Properties predicted by machine learning.

We ran ML-r2SCAN+rVV10 on YSe3 in Cmcm and found that its transverse wave speed cT is 2.3 km s⁻¹.
We ran ML-r2SCAN meta-GGA on Mg2Ni7 in C2/m and found that its transverse wave speed cT is 3.2 km s⁻¹.